{"formula": "ZrFe4Al8", "sg": "No. 139", "xc": "ML-r²SCAN", "vibrational free energy (600 K) [meV/atom]": -81}
{"formula": "SrRhVO6", "sg": "No. 163", "xc": "ML-r²SCAN", "vibrational free energy (600 K) [meV/atom]": -54}
{"formula": "Hg3CdO4", "sg": "C2", "xc": "ML-r²SCAN", "vibrational free energy (600 K) [meV/atom]": -143}
{"formula": "Y3Cu3Ag3Au16", "sg": "No. 166", "xc": "ML-r²SCAN", "vibrational free energy (600 K) [meV/atom]": -249}